Estimated by a model fitted to DFT

surrogate r2SCAN+rVV10 predicts that W(110) on Ti-ended Ti2AlN(0001) (211 MAX structure) (remark: this method has passed no lab check, and failed one on pairs that react) has a work of separation of 6.2 J/m².
surrogate r2SCAN+rVV10 gives P63/mmc Tc(10-11) on P6/mmm MgB2(0001) a work of separation of 6.02 J/m².
surrogate r2SCAN+rVV10 gives a film of cubic aluminum(100) on orthorhombic chromium tetraboride (101) a work of separation of 2.65 J/m².
surrogate r2SCAN+rVV10 predicts that P6/mmm LaZn5(0001) on Pnnm FeP2(001) (remark: this method failed a lab check: work of separation) has a work of separation of 3.02 J/m².
surrogate r2SCAN+rVV10 gives a film of hexagonal cadmium sulfide (10-10) on cubic strontium oxide (100) a work of separation of 0.73 J/m².
surrogate r2SCAN+rVV10 predicts that a film of cubic CoGa(110) on rhombohedral manganese titanate (10-14) (remark: this method failed a lab check: work of separation) has a work of separation of 0.98 J/m².
surrogate r2SCAN+rVV10 gives a film of hexagonal ThNi2(10-10) on tetragonal strontium disulfide (100) (remark: this method failed a lab check: work of separation) a work of separation of 3.06 J/m².
surrogate r2SCAN+rVV10 predicts that a film of orthorhombic Hf3AlN(001) on orthorhombic copper germanium telluride (121) has a work of separation of 2.3 J/m².
surrogate r2SCAN+rVV10 predicts that P4/mbm RbAlF4(100) on Immm Li2PdO2(011) has a work of separation of 0.56 J/m².
surrogate r2SCAN+rVV10 predicts that a film of cubic aluminum(111) on tetragonal calcium peroxide (001) (remark: this method failed a lab check: work of separation) has a work of separation of 7.97 J/m².
surrogate r2SCAN+rVV10 gives a film of hexagonal La10Si8O3(10-10) on tetragonal iridium oxide (101) a work of separation of 3.58 J/m².
surrogate r2SCAN+rVV10 predicts that a film of orthorhombic niobium monoboride (010) on cubic Ti3InN(100) has a work of separation of 3.96 J/m².
surrogate r2SCAN+rVV10 predicts that Fm-3m Pt(111) on Cmc21 BaZnF4(110) (remark: this method failed a lab check: work of separation) has a work of separation of 0.63 J/m².
surrogate r2SCAN+rVV10 predicts that lithium(110)/PdCoO2(01−12) (remark: this method has passed no lab check, and failed one on pairs that react) has a work of separation of 2.59 J/m².
surrogate r2SCAN+rVV10 gives a film of cubic HfIr3(111) on cubic platinum(110) a work of separation of 4.61 J/m².
surrogate r2SCAN+rVV10 gives beryllium(0001)/lanthanum scandate (100) (remark: this method failed a lab check: a work of adhesion's change between two substrates) a work of separation of 1.36 J/m².
surrogate r2SCAN+rVV10 predicts that a film of tetragonal OsAl2(001) on cubic SiC2N4(100) has a work of separation of 1.65 J/m².
surrogate r2SCAN+rVV10 gives P4/mmm MnPt(001) on Fdd2 Sr3P4(110) (remark: this method failed a lab check: work of separation) a work of separation of 2.17 J/m².
surrogate r2SCAN+rVV10 predicts that a film of tetragonal molybdenum dioxide (001) on cubic Ba3SnO(100) has a work of separation of 1.66 J/m².
surrogate r2SCAN+rVV10 gives a film of cubic ytterbium(111) on trigonal CaIr2P2(0001) (remark: this method failed a lab check: work of separation) a work of separation of 2.46 J/m².
surrogate r2SCAN+rVV10 predicts that a film of cubic tantalum nitride (100) on cubic SnF3(100) (remark: this method failed a lab check: work of separation) has a work of separation of 0.93 J/m².
surrogate r2SCAN+rVV10 predicts that a film of cubic ScRh3(111) on hexagonal chromium aluminum carbide (0001) has a work of separation of 5.46 J/m².
surrogate r2SCAN+rVV10 gives a film of cubic CoGa(110) on orthorhombic CaAg(010) a work of separation of 1.94 J/m².
surrogate r2SCAN+rVV10 predicts that I4/mmm TiH2(112) on P63mc ZnO(10-10) (remark: this method failed a lab check: work of separation) has a work of separation of 1.7 J/m².
surrogate r2SCAN+rVV10 predicts that R-3m B13C2(01-15) on P6/mmm NbB2(0001) has a work of separation of 4.74 J/m².
surrogate r2SCAN+rVV10 gives a film of hexagonal SrAgP(10-10) on tetragonal barium titanate (210) a work of separation of 0.99 J/m².
surrogate r2SCAN+rVV10 predicts that Pbcn Mo2C(101) on Fd-3m PrMg2(111) has a work of separation of 3.36 J/m².
surrogate r2SCAN+rVV10 gives a film of cubic niobium(100) on rhombohedral tellurium trioxide (01-12) (remark: this method failed a lab check: work of separation) a work of separation of 7.6 J/m².
surrogate r2SCAN+rVV10 predicts that Pm-3m ScRh3(100) on I4/mcm Co2B(101) has a work of separation of 4.47 J/m².
surrogate r2SCAN+rVV10 gives P42/mnm TiO2(101) on Fm-3m Na2S(111) a work of separation of 0.44 J/m².
surrogate r2SCAN+rVV10 gives a film of cubic LaPt2(110) on rhombohedral neodymium aluminate (11-20) (remark: this method failed a lab check: work of separation) a work of separation of 1.85 J/m².
surrogate r2SCAN+rVV10 gives titanium(0001)/N-ended Ti3AlN(111) (remark: this method has passed no lab check, and failed one on pairs that react) a work of separation of 4.52 J/m².